Surrogate-model predictions

Q: What does estimated HSE06 give for a Li_i interstitial beside a B_Si substitution in sinoite (Si2N2O) (remark: shallow levels aren't counted)?
A: The transition level below conduction band (0/-2) is 0.66 eV.